Surrogate-model predictions

{"compound": "Pbam Ru5Si3(010) on P4/nmm LaOF(101)", "method": "surrogate r2SCAN+rVV10", "remark": "this method failed a lab check: work of separation", "work of separation [J/m²]": 1.19}
{"compound": "I41md NbAs(001) on Pn-3m SiC2N4(100)", "method": "surrogate r2SCAN+rVV10", "remark": "this method failed a lab check: work of separation", "work of separation [J/m²]": 2.67}
{"compound": "hexagonal Os (0001) on top of cubic Al (100)", "method": "surrogate r2SCAN+rVV10", "work of separation [J/m²]": 4.54}
{"compound": "orthorhombic TlF (100) on top of hexagonal WS2 (0001)", "method": "surrogate r2SCAN+rVV10", "work of separation [J/m²]": 0.26}
{"compound": "monoclinic ZrMo2O8 (001) on top of cubic SrTiO3 (100)", "method": "surrogate r2SCAN+rVV10", "work of separation [J/m²]": 1.08}
{"compound": "cubic LiGa (110) on top of tetragonal ZnGeP2 (110)", "method": "surrogate r2SCAN+rVV10", "remark": "this method failed a lab check: work of separation", "work of separation [J/m²]": 1.41}
{"compound": "NiAl (110) on top of C (111) (diamond type)", "method": "surrogate r2SCAN+rVV10", "remark": "this method failed its lab check", "work of separation [J/m²]": 1.17}
{"compound": "cubic Cu (111) on top of hexagonal ZnS (0001)A [4H polytype]", "method": "surrogate r2SCAN+rVV10", "remark": "this method failed a lab check: work of separation", "work of separation [J/m²]": 1.31}
{"compound": "Pm-3m SrTiO3(100) on F-43m BeTe(110)", "method": "surrogate r2SCAN+rVV10", "work of separation [J/m²]": 0.49}
{"compound": "orthorhombic Co2Si (100) on top of orthorhombic Ca2Si (001)", "method": "surrogate r2SCAN+rVV10", "remark": "this method failed a lab check: work of separation", "work of separation [J/m²]": 2.65}
{"compound": "W(110) on GeO2(101) (rutile structure)", "method": "surrogate r2SCAN+rVV10", "remark": "this method failed a lab check: a work of adhesion's change between two substrates", "work of separation [J/m²]": 3.18}
{"compound": "cubic CdF2 (110) on top of orthorhombic CaH2 (001)", "method": "surrogate r2SCAN+rVV10", "work of separation [J/m²]": 1.38}
{"compound": "Pm-3m CuAu3(111) on P63/mmc Er(0001)", "method": "surrogate r2SCAN+rVV10", "work of separation [J/m²]": 3.44}
{"compound": "cubic VH2 (110) on top of orthorhombic Cu3Al (001)", "method": "surrogate r2SCAN+rVV10", "work of separation [J/m²]": 2.77}
{"compound": "cubic LuN (100) on top of cubic BaZrO3 (100)", "method": "surrogate r2SCAN+rVV10", "work of separation [J/m²]": 1.14}
{"compound": "cubic VRh3 (110) on top of tetragonal ZnF2 (100)", "method": "surrogate r2SCAN+rVV10", "remark": "this method failed a lab check: work of separation", "work of separation [J/m²]": 1.56}
{"compound": "orthorhombic Zr2Se (100) on top of cubic CuCl (100)", "method": "surrogate r2SCAN+rVV10", "remark": "this method failed a lab check: work of separation", "work of separation [J/m²]": 1.32}
{"compound": "cubic Cr3Si (100) on top of cubic V (100)", "method": "surrogate r2SCAN+rVV10", "work of separation [J/m²]": 4.75}
{"compound": "cubic Pd (100) on top of hexagonal BaAg5 (11-21)", "method": "surrogate r2SCAN+rVV10", "work of separation [J/m²]": 2.74}
{"compound": "orthorhombic NbB (001) on top of trigonal CaI2 (0001)", "method": "surrogate r2SCAN+rVV10", "remark": "this method failed a lab check: work of separation", "work of separation [J/m²]": 0.33}
{"compound": "P63/mmc Ti2AlC(0001) on P2/c LuTaO4(010)", "method": "surrogate r2SCAN+rVV10", "remark": "this method failed a lab check: work of separation", "work of separation [J/m²]": 2.06}
{"compound": "Sr (111) on top of scheelite-type BaWO4 (101)", "method": "surrogate r2SCAN+rVV10", "remark": "this method failed a lab check: a work of adhesion's change between two substrates", "work of separation [J/m²]": 0.75}
{"compound": "I4/mcm W2B(101) on Pnma PdGe(101)", "method": "surrogate r2SCAN+rVV10", "work of separation [J/m²]": 3.62}
{"compound": "cubic LaCd (111) on top of cubic PaIr3 (111)", "method": "surrogate r2SCAN+rVV10", "work of separation [J/m²]": 3.5}
{"compound": "hexagonal Nb3S4 (11-20) on top of cubic YN (100)", "method": "surrogate r2SCAN+rVV10", "remark": "this method failed a lab check: work of separation", "work of separation [J/m²]": 1.25}
{"compound": "F-43m BP(110) on Fm-3m Mg2Si(110)", "method": "surrogate r2SCAN+rVV10", "work of separation [J/m²]": 1.62}
{"compound": "cubic LaSe (100) on top of cubic TaN (100)", "method": "surrogate r2SCAN+rVV10", "work of separation [J/m²]": 1.22}
{"compound": "cubic LaMg2 (110) on top of cubic GaN (110)", "method": "surrogate r2SCAN+rVV10", "remark": "this method failed a lab check: work of separation", "work of separation [J/m²]": 2.43}
{"compound": "cubic ScAl3 (110) on top of cubic LiF (100)", "method": "surrogate r2SCAN+rVV10", "remark": "this method failed a lab check: work of separation", "work of separation [J/m²]": 0.61}
{"compound": "hexagonal RhTe (10-10) on top of orthorhombic PtSi (101)", "method": "surrogate r2SCAN+rVV10", "work of separation [J/m²]": 1.17}
{"compound": "P-3m1 MgBe2N2(10-11) on P4/nmm ThOS(001)", "method": "surrogate r2SCAN+rVV10", "work of separation [J/m²]": 0.55}
{"compound": "orthorhombic CsS (010) on top of trigonal Se (10-10)", "method": "surrogate r2SCAN+rVV10", "work of separation [J/m²]": 0.32}